Predictions of a model fitted to DFT for real and hypothetical materials (not first-principles results):

## CrRuSbO6 (P42nm), (110) surface
ML-r²SCAN+U results
ionisation energy: 6.20 eV